Surrogate-model predictions

TiN(100)/BaI2(100) interface / ML-r2SCAN+rVV10 (remark: this method failed a lab check: work of separation) / work of separation: 0.37 J/m²
Al(110)/TbNiSb(110) interface / ML-r2SCAN+rVV10 (remark: this method failed a lab check: work of separation) / work of separation: 1.81 J/m²
P4/mmm FePt(001) on P-3m1 Pr2O2Se(0001) / ML-r2SCAN+rVV10 (remark: this method failed a lab check: work of separation) / work of separation: 2.04 J/m²
Cu6Sn5(100)/AlAs(110) interface / ML-r2SCAN+rVV10 (remark: this method failed a lab check: work of separation) / work of separation: 1.06 J/m²
Fd-3m Mg2GeO4(110) on Fd-3m ZnGa2O4(110) / ML-r2SCAN+rVV10 / work of separation: 4.15 J/m²
TiAl3(001)/Bi2TeO5(100) interface / ML-r2SCAN+rVV10 (remark: this method failed a lab check: work of separation) / work of separation: 2.62 J/m²
Nb3Si(100)/Nb5Se4(100) interface / ML-r2SCAN+rVV10 / work of separation: 2.06 J/m²
Li(110) on LiGaO2(100) (β-NaFeO2 structure) / ML-r2SCAN+rVV10 (remark: this method failed a lab check: a work of adhesion's change between two substrates) / work of separation: 2.15 J/m²
TiO2(101) (I41/amd)/Na3OCl(110) interface / ML-r2SCAN+rVV10 / work of separation: 0.97 J/m²
GaF3(0001)/CaCd2Sb2(0001) interface / ML-r2SCAN+rVV10 / work of separation: 1.19 J/m²
WN(0001)/Nb3Sn(110) interface / ML-r2SCAN+rVV10 / work of separation: 5.89 J/m²
Ru(0001)/LiF(110) stack / ML-r2SCAN+rVV10 (remark: this method failed a lab check: a work of adhesion's change between two substrates) / work of separation: 0.68 J/m²